Estimates for ideal, clean interfaces

[ML-r²SCAN+rVV10] HfC(100) on Na₄OI₂(001) (remark: this method failed a lab check: work of separation): work of separation W_sep = 0.37 J m-2
[ML-r²SCAN+rVV10] F-43m ZnSe(110) on Fd-3m CoCr2O4(110): work of separation W_sep = 1.12 J m-2
[ML-r²SCAN+rVV10] Pt₃Ge₂(100) on NiSi₂(111): work of separation W_sep = 3.28 J m-2
[ML-r²SCAN+rVV10] Pm-3m ScAl3(111) on R-3m PdCoO2(01-15): work of separation W_sep = 3.57 J m-2
[ML-r²SCAN+rVV10] Ta(100) on LaInO₃(100) (remark: this method failed a lab check: work of separation): work of separation W_sep = 3.25 J m-2
[ML-r²SCAN+rVV10] Sr₃SnO(100) on SrTl(100): work of separation W_sep = 1.23 J m-2
[ML-r²SCAN+rVV10] NbGa₃(112) on Nb₃Te(110): work of separation W_sep = 4.15 J m-2
[ML-r²SCAN+rVV10] Fm-3m Al(111) on C2/m Sc2Si2O7(010) (remark: this method failed a lab check: work of separation): work of separation W_sep = 1.1 J m-2
[ML-r²SCAN+rVV10] Pm-3m ScRh3(100) on P-43m Cu3VS4(100) (remark: this method failed a lab check: work of separation): work of separation W_sep = 2.13 J m-2
[ML-r²SCAN+rVV10] monoclinic BiVO₄(010) on MnS(100): work of separation W_sep = 1.08 J m-2
[ML-r²SCAN+rVV10] CoSi(110) on Ta₄AlC₃(0001): work of separation W_sep = 4.05 J m-2
[ML-r²SCAN+rVV10] AgMg(110)/Li₃PO₄(010) (lithiophosphate type) (remark: this method failed a lab check: a work of adhesion's change between two substrates): work of separation W_sep = 0.53 J m-2
[ML-r²SCAN+rVV10] P63/mmc Ti(0001) on R-3m B(10-11) (remark: this method failed a lab check: work of separation): work of separation W_sep = 5.81 J m-2
[ML-r²SCAN+rVV10] P63/mmc MnAs(10-10) on P63/mmc Os(10-11): work of separation W_sep = 3.46 J m-2
[ML-r²SCAN+rVV10] AuZn(100) on V₅Si₃(100): work of separation W_sep = 3.6 J m-2
[ML-r²SCAN+rVV10] P-3m1 Sc2C(0001) on P-3m1 Mg3Sb2(0001) (remark: this method failed a lab check: work of separation): work of separation W_sep = 1.74 J m-2
[ML-r²SCAN+rVV10] Y₂BiO₂(103) on Nb₃Si(100): work of separation W_sep = 1.94 J m-2
[ML-r²SCAN+rVV10] BeO(10-10) on PdF₄(010): work of separation W_sep = 0.87 J m-2
[ML-r²SCAN+rVV10] NiAs(10-10) on MoB₂(01-12): work of separation W_sep = 2.32 J m-2
[ML-r²SCAN+rVV10] Pd₃Sn(110) on Dy₂O₂Te(103) (remark: this method failed a lab check: work of separation): work of separation W_sep = 1.52 J m-2
[ML-r²SCAN+rVV10] Mo(110) on ReB2(10−10) (rhenium diboride structure) (remark: this method has passed no lab check, and failed one on pairs that react): work of separation W_sep = 5.61 J m-2
[ML-r²SCAN+rVV10] WC(10-10) on Ni₃Se₂(10-11): work of separation W_sep = 2.15 J m-2
[ML-r²SCAN+rVV10] Pnma PtGe(101) on P63/mmc LaSeF(10-12) (remark: this method failed a lab check: work of separation): work of separation W_sep = 1.16 J m-2
[ML-r²SCAN+rVV10] PtAl(111) on Bi₂Te₃(0001) (remark: this method failed a lab check: work of separation): work of separation W_sep = 1.11 J m-2
[ML-r²SCAN+rVV10] P63/mmc Nb4AlC3(0001) on Pnma LaFeO3(110) (remark: this method failed a lab check: work of separation): work of separation W_sep = 2.21 J m-2
[ML-r²SCAN+rVV10] TaRu(110) on PbSe(100) (remark: this method failed a lab check: work of separation): work of separation W_sep = 2.14 J m-2
[ML-r²SCAN+rVV10] Cmcm ZrSi2(001) on P31c Si3N4(10-10) (remark: this method failed a lab check: work of separation): work of separation W_sep = 2.31 J m-2
[ML-r²SCAN+rVV10] Immm V3B4(001) on Fm-3m Th(111): work of separation W_sep = 3.64 J m-2
[ML-r²SCAN+rVV10] CrB(010) on Pt₂Si₃(0001): work of separation W_sep = 4.12 J m-2
[ML-r²SCAN+rVV10] Ca(001)/PdSi(111) (MnP type) (remark: this method has passed no lab check, and failed one on pairs that react): work of separation W_sep = 2.25 J m-2
[ML-r²SCAN+rVV10] Si(100) on RbI(100): work of separation W_sep = 0.34 J m-2
[ML-r²SCAN+rVV10] SnTe(110) on YScO₃(100): work of separation W_sep = 0.66 J m-2